Surrogate-model predictions

| Compound | System | Theory | Hopping barrier for long-range diffusion [eV] |
|---|---|---|---|
| 4H-SiC | diffusing P interstitials [+5] | estimated r2SCAN | 2.94 |
| wurtzite GaN | diffusing Cr interstitials, q = +1 | ML-HSE06 | 1.41 |